Surrogate-model predictions

Compound; Method; Remark; Ideal work of separation [J/m2]
P4/nmm Ta2Se(001) on F-43m BN(110); surrogate r2SCAN+rVV10; this method failed a lab check: work of separation; 0.4
AuCu3-type TmIn3(110)/L12 VIr3(100); surrogate r2SCAN+rVV10; -; 3.7